# Output of a DFT surrogate for materials that may not exist (not simulated directly)

Co(0001) on top of BaO-terminated BaTiO3(001) was studied in ML-r2SCAN+rVV10 (remark: this method failed a lab check), where its work of separation equals 0.76 J/m².
Within ML-r2SCAN with HSE06 band edges, NbGa3 on α-Ga2O3(0001) (remark: this method failed a lab check) is found to have an electron barrier of 0.96 eV.
Within ML-r2SCAN with HSE06 band edges, Ta2Ni on a Si(111) substrate, with W segregation (remark: this method failed a lab check) is found to have an electron barrier of 0.52 eV.
Within ML-DFT (PBEsol), the tetragonal In11NiAu12 (201) surface in P4/mmm is found to have a surface energy of 0.67 J/m2.
LaPd3(110) [Pm-3m]/CaP(10-10) [P-62m] was studied in ML-r2SCAN+rVV10 (remark: this method failed a lab check), where its work of separation equals 2.44 J/m².
amorphous Si81Sr10Ta9 oxide was studied in ML-r2SCAN meta-GGA (remark: a learned potential made the glass), where its formation energy equals -2.96 eV/atom.
hexagonal Ti5Pd3 in P63/mcm was studied in ML-r2SCAN meta-GGA, where its phonon-limited resistivity at 300 K equals 122 μΩ cm.
the cubic Ag2HfGe (110) surface in Fm-3m was studied in ML-RPBE, where its adsorption energy of N by RPBE equals -1.41 eV.